Machine-learning estimates, not calculations

crystal & symmetry & system & method & result \\
\hline
α-Al2O3 & R-3c & Zr-on-Al substitution in the first coordination shell of the Cu interstitial & ML-estimated HSE06 & equilibrium binding energy at mid-gap -0.07 eV \\
2H-AlN & - & nearest-neighbor pair of an extra, interstitial nitrogen atom and phosphorus replacing a nitrogen atom & ML-estimated HSE06 & defect-pair binding energy for P_N(0) + N_i(+1) → P_N–N_i(+1) 0.91 eV \\
4H-SiC & P63mc & one F atom in place of a host C atom next to C at an interstitial site & ML-HSE06 & binding energy for F_C(+1) + C_i(-1) → F_C–C_i(0) 4.67 eV \\
zinc-blende GaAs & - & P on Ga's site next to interstitial O & surrogate HSE06 & binding energy with the Fermi level at the conduction band's bottom 0.52 eV \\